Predictions of a model fitted to DFT for materials that may not exist (not first-principles results):

ML-r2SCAN+U run on monoclinic calcium manganese rhodium oxide (Ca₂Mn₃RhO₈) (C2/c, monoclinic) finished: transverse sound velocity = 3.00 km/s
ML-r2SCAN+rVV10 run on triclinic zinc gallium fluoride (Zn₂GaF₈) (P1̄, triclinic) finished: transverse sound velocity = 2.21 km/s
ML-r²SCAN run on monoclinic intermetallic Ba₂PtGa₂ (C2/m, monoclinic) finished: transverse sound velocity = 1.35 km/s
ML-r²SCAN run on orthorhombic intermetallic SrIrCu₃ (Cmcm, orthorhombic) finished: transverse sound velocity = 2.00 km/s
ML-r²SCAN run on Gd6Zr2Ti4S14O7 (Amm2) finished: transverse sound velocity = 2.95 km/s
ML-r²SCAN run on SrPt8Ag4 (I4/mmm) finished: transverse sound velocity = 1.83 km/s
ML-r2SCAN+rVV10 run on Co6H7Pa2NaO6 (P-1) finished: transverse sound velocity = 2.19 km/s
ML-r2SCAN+rVV10 run on monoclinic C₈H₁₀CdCl₂S₄ (Pc, monoclinic) finished: transverse sound velocity = 1.64 km/s
ML-r2SCAN+U run on monoclinic MnBr₂·4H₂O (P2₁/c, monoclinic) finished: transverse sound velocity = 1.94 km/s
ML-r²SCAN run on tetragonal intermetallic MgRhMn₆ (P4/mmm, tetragonal) finished: transverse sound velocity = 2.87 km/s
ML-r²SCAN run on monoclinic ordered Ba₀.₅Ca₀.₅Sn (P2₁/m, monoclinic) finished: transverse sound velocity = 2.15 km/s
ML-r²SCAN run on orthorhombic intermetallic Mn₅Pt (Cmmm, orthorhombic) finished: transverse sound velocity = 2.70 km/s